Task: estimate the ML-DFT-r2SCAN result for CaCo6Sn4 (space group P-6m2).
Answer: universal anisotropy 0.47

Q: What does ML-DFT-r2SCAN give for the (2 0 1̄) face of monoclinic barium yttrium silver telluride Ba₂YAg₅Te₆ (space group Cm)?
A: The estimated band gap at the surface is 1.02 eV.